Q: What does ML-r²SCAN give for V_Zn× in Ca₂Zn₃Sb₄Pd₁₆ (P4̄2m) (under zinc-rich conditions)?
A: The E_form is 1.93 eV.

Task: estimate the ML-r²SCAN+rVV10 result for a R3̄m Ba₃Nb₂O₈(0001)/Ia3̄ Lu₂O₃(110) stack (remark: this method failed a lab check).
Answer: W_sep 1.44 J/m2

Q: What does ML-r²SCAN+rVV10 give for KLiCuSbS₄(132) (I4̄)?
A: The ionization energy is 4.93 eV.

Q: What does ML-r²SCAN+rVV10 give for V_Cd× in Cu₂CdHfS₄ (I4̄) (under cadmium-rich conditions)?
A: The E_form is 2.38 eV.